## Ba2Lu3NbO10 [P-1]
ML-r2SCAN results
splitting of the top two valence bands: 0.02 eV